Task: estimate the ML-r2SCAN meta-GGA result for Ce2Ni3Ga (Cm).
Answer: bulk modulus 93 GPa